Surrogate-model predictions

At the ML-r²SCAN+rVV10 level, Pm-3m TiTc(100) on P6/mmm YGa2(10-11) shows a work of separation (WoS) of 3.38 J m⁻².

According to ML-r²SCAN+rVV10, TaNi2(112)/RbCl(100) (remark: this method failed a lab check: work of separation) has a work of separation (WoS) of 1.19 J m⁻².

At the ML-r²SCAN+rVV10 level, K2O(110)/ZnGeP2(110) shows a work of separation (WoS) of 1.15 J m⁻².

At the ML-r²SCAN+rVV10 level, Pm-3m HoTl(100) on P4/mmm TiAl(101) shows a work of separation (WoS) of 2.75 J m⁻².

According to ML-r²SCAN+rVV10, RbBr(100)/NaCl(100) has a work of separation (WoS) of 0.2 J m⁻².

At the ML-r²SCAN+rVV10 level, NiTe2(0001)/Th(111) shows a work of separation (WoS) of 2.03 J m⁻².

According to ML-r²SCAN+rVV10, V3Sn(110)/Gd2BiO2(101) has a work of separation (WoS) of 3.05 J m⁻².

At the ML-r²SCAN+rVV10 level, Ni3P(110)/NaI(100) (remark: this method failed a lab check: work of separation) shows a work of separation (WoS) of 0.52 J m⁻².